Learned estimates of DFT results for known or invented materials

Q: What does ML-DFT (r2SCAN) give for Sr2Pd4Cu3Ga (P-4m2)?
A: The Debye temperature is 243 K.

Task: estimate the ML-DFT (r2SCAN) result for Zr2TaV (P4/mmm).
Answer: colour CIELAB (L*) 77

Q: What does ML-r2SCAN+rVV10 give for MgBeTe2 (Pmn21)?
A: The highest longitudinal phonon frequency at gamma is 467 cm-1.

Task: estimate the ML-DFT (r2SCAN) result for Co2NiIn (I-4m2).
Answer: states at Fermi level 0.7 per eV per atom

Q: What does ML-r2SCAN+rVV10 give for BaLaBiTe (P4/mmm)?
A: The density is 6.5 g/cm³.

Q: What does ML-r2SCAN with HSE06 band edges give for the Ti3Rh5/Si(111) interface (remark: this method failed a lab check)?
A: The hole barrier is 0.5 eV.

Q: What does ML-DFT (r2SCAN) give for FeZn6 (Fm-3m) (remark: probably metallic, and in good metals electrons carry most of the heat)?
A: The minimum lattice thermal conductivity is 0.9 W/(m K).

Task: estimate the ML-r2SCAN+rVV10 result for a V(N) (q = 0) center in Ga2GdN3 (I-4m2).
Answer: change of the net moment by a vacancy 0.79 μB

Task: estimate the ML-r2SCAN+rVV10 result for LiIn4Ag3Pb8Br24 (R3).
Answer: electron density of states mass 3 m_e

Task: estimate the ML-r2SCAN+rVV10 result for Ti6PNi2 (C2/m).
Answer: least unscreened plasma energy over polarisations 2.0 eV

Task: estimate the ML-r2SCAN + spin-orbit coupling result for AgPdSbS3 (P212121).
Answer: r2SCAN gap with the coupling 0.9 eV

Q: What does ML-DFT (r2SCAN) give for HfTaNb4 (C2/m)?
A: The interband ε2 (1 eV) is 30.